None of the values below was calculated or measured; each is a machine-learned estimate of what the named method would yield. Some random noise has been added.

For reference, the ML-estimated r2SCAN+rVV10 interfacial work of separation (both surfaces relaxed, impurity retained by the one that binds it more strongly) for a film of V(110) on fluorite-structured PbF2(111) with Al at a dose of 4.4e14 cm^-2 at the interface (remark: this method failed a lab check: a work of adhesion's change between two substrates) is 1.8 J/m².
The ML-estimated r2SCAN+rVV10 result for the relaxed work of adhesion of a film of Os(0001) on HfO2(101) (tetragonal zirconia type) with 4.5e14 S atoms per square centimetre at the interface (remark: this method failed a lab check: a work of adhesion's change between two substrates) is 0.4 J/m².
For the relaxed adhesion energy (work per area to split the interface, minimized over which surface keeps the impurity) of TiAl(101) in contact with orthorhombic perovskite-structured CaZrO3(001) across an interface containing 13.0 N atoms per square nanometre (remark: this method failed a lab check: a work of adhesion's change between two substrates), ML-estimated r2SCAN+rVV10 yields 1.7 J/m².
The table lists the ML-estimated r2SCAN+rVV10 relaxed separation energy per unit area for an interface holding S impurities at 4.6e14 cm⁻² between Cu(111) and molybdite-structured MoO3(100) (remark: this method failed a lab check: a work of adhesion's change between two substrates) as about 0.3 J/m².
If ML-estimated r2SCAN meta-GGA is used for the Re(0001)-on-Ta-terminated CuAl2-structured Ta2B(001) interface carrying an amount of H equivalent to 0.60 ML (remark: not checked against measurements), the resulting separation energy per unit area (after relaxation, impurity kept on the side that minimizes the energy) is 3.9 J/m².
For Cr(110) bonded to rock salt-structured NaCl(001) with F at a coverage of 0.38 ML in between (remark: this method failed a lab check: a work of adhesion's change between two substrates), ML-estimated r2SCAN+rVV10 gives the interfacial work of separation (both surfaces relaxed, impurity retained by the one that binds it more strongly) as 0.68 J/m².
The ML-estimated r2SCAN meta-GGA data give the film-substrate work of separation (including relaxation, with the impurity remaining on the surface where it is more stable) for C40-structured VSi2(11-21) covered first with Cr at a coverage of 0.40 ML and then with NiAl(110) (remark: not checked against measurements) as 3.17 J/m².
Q: What is the ML-estimated r2SCAN+rVV10 work of separation after relaxation for an interface holding an amount of F equivalent to 2/3 ML between In(101) and rhombohedral MoB2-structured MoB2(10-14) (remark: this method has passed no lab check, and failed one on pairs that react)? A: about 1.46 J/m².
The ML-estimated r2SCAN meta-GGA result for the separation energy per unit area (after relaxation, impurity kept on the side that minimizes the energy) of the Ag(001)/rutile-structured SnO2(101) interface with 12.9 atoms of C per square nanometre (remark: not checked against measurements) is 0.39 J/m².
The work of adhesion (energy per area to part the interface into relaxed surfaces, leaving the impurity where the energy is lower) obtained with ML-estimated r2SCAN+rVV10 for a layer of Sn(100) on a substrate of Hf-terminated orthorhombic perovskite-structured SrHfO3(101) with 9.0e14 H atoms per square centimetre sandwiched between them (remark: this method failed a lab check: a work of adhesion's change between two substrates) is 0.4 J/m².
Method: ML-estimated r2SCAN+rVV10; property: relaxed work of separation; structure: the Al(111)-on-molybdenum disilicide-structured MoSi2(001) interface carrying an amount of Cl equivalent to 1/3 ML (remark: this method has passed no lab check, and failed one on pairs that react); value: 0.53 J/m².
